These calculated values have been blurred a little, so none is exact.

For the conduction band offset E_c(ZnO) − E_c(Mg₀.₂₅Zn₀.₇₅O) for the interface of MgZnO (25% Mg) with ZnO on a (101̄0) ZnO substrate, the approximate HSE06+SOC value is -0.3 eV.
The approximate HSE06+SOC conduction band offset E_c(Si) − E_c(Si₀.₃₁₂₅Ge₀.₆₈₇₅) for the interface of SiGe (68.75% Ge) with Si on a (110) Si₀.₉₃₇₅Ge₀.₀₆₂₅ substrate is -0.2 eV.
At the approximate dielectric-dependent hybrid+SOC level, the conduction band offset E_c(β-Ga₂O₃) − E_c(β-Al₁.₂₅In₀.₂₅Ga₀.₅O₃) for β-Al1.25In0.25Ga0.5O3/β-Ga2O3 on β-Ga2O3(001) is about -0.76 eV.
Here the conduction band offset E_c(Hg₀.₁₂₅Zn₀.₅Cd₀.₃₇₅S) − E_c(In₀.₂₅Al₀.₇₅P) for In0.25Al0.75P/Hg0.125Zn0.5Cd0.375S on Ge(110) (remark: this method failed a lab check: barrier for electrons) is given by approximate HSE06+SOC as -0.6 eV.
If approximate dielectric-dependent hybrid+SOC is used for the interface of Ca₀.₅Pb₀.₅ZrO₃ with KNbO₃ on a (001) LaAl₀.₅Y₀.₅O₃ substrate (remark: this method failed a lab check: barrier for electrons), the resulting conduction band offset E_c(KNbO₃) − E_c(Ca₀.₅Pb₀.₅ZrO₃) is about -2.2 eV.
Entry for the interface of In₀.₂₅Al₀.₂₅Ga₀.₅As with InAlP (62.5% In) on a (110) GaAs₀.₈₁₂₅Sb₀.₁₈₇₅ substrate: approximate HSE06+SOC conduction band offset E_c(In₀.₆₂₅Al₀.₃₇₅P) − E_c(In₀.₂₅Al₀.₂₅Ga₀.₅As) = about 0.20 eV.
Using approximate HSE06+SOC, we find that the conduction band offset E_c(In₀.₁₈₇₅Ga₀.₈₁₂₅As) − E_c(In₀.₁₈₇₅Al₀.₈₁₂₅As₀.₅₆₂₅P₀.₄₃₇₅) for the interface of In₀.₁₈₇₅Al₀.₈₁₂₅As₀.₅₆₂₅P₀.₄₃₇₅ with InGaAs (18.75% In) on a (110) In₀.₁₈₇₅Ga₀.₈₁₂₅As substrate is about -0.28 eV.
According to approximate HSE06+SOC, the conduction band offset E_c(In₀.₅Al₀.₅As) − E_c(In₀.₆₂₅Ga₀.₃₇₅As₀.₉₃₇₅P₀.₀₆₂₅) for the interface of In₀.₆₂₅Ga₀.₃₇₅As₀.₉₃₇₅P₀.₀₆₂₅ with InAlAs (50% In) on a (110) InP substrate equals about 0.65 eV.
Evaluating the conduction band offset E_c(ZnTe) − E_c(Hg₀.₆₂₅Mg₀.₃₇₅Se) for the interface of HgMgSe (62.5% Hg) with ZnTe on a (110) GaSb substrate with approximate HSE06+SOC gives about 1.77 eV.
Next is the interface of InGaAs (87.5% In) with AlAsSb (68.75% Sb) on a (001) AlAs₀.₃₁₂₅Sb₀.₆₈₇₅ substrate, where approximate HSE06+SOC puts the conduction band offset E_c(AlAs₀.₃₁₂₅Sb₀.₆₈₇₅) − E_c(In₀.₈₇₅Ga₀.₁₂₅As) at about 1.3 eV.
In the case of the interface of GaAsSb (68.75% Sb) with In₀.₆₈₇₅Al₀.₃₁₂₅As₀.₈₇₅Sb₀.₁₂₅ on a (001) GaAs₀.₃₁₂₅Sb₀.₆₈₇₅ substrate, the conduction band offset E_c(In₀.₆₈₇₅Al₀.₃₁₂₅As₀.₈₇₅Sb₀.₁₂₅) − E_c(GaAs₀.₃₁₂₅Sb₀.₆₈₇₅) from approximate HSE06+SOC is -0.50 eV.
For the conduction band offset E_c(Zn₀.₃₁₂₅Mg₀.₆₈₇₅Se) − E_c(Cd₀.₃₇₅Mg₀.₆₂₅Se) for Cd0.375Mg0.625Se/Zn0.3125Mg0.6875Se on InP(001), the approximate HSE06+SOC value is about 0.23 eV.
